# A fitted model's guesses for possibly hypothetical materials

According to ML-r2SCAN+rVV10 with HSE06 band edges, P41212 TeO2(110) on Fm-3m ZrO2(110) has a valence band step from ZrO<sub>2</sub> to TeO<sub>2</sub> of 0.6 eV.
At the ML-r2SCAN+rVV10 with HSE06 band edges level, Fd-3m ZnCr<sub>2</sub>O<sub>4</sub>(100) grown on P4<sub>2</sub>/mnm SnO<sub>2</sub>(110) shows a valence band step from SnO<sub>2</sub> to ZnCr<sub>2</sub>O<sub>4</sub> of 1.0 eV.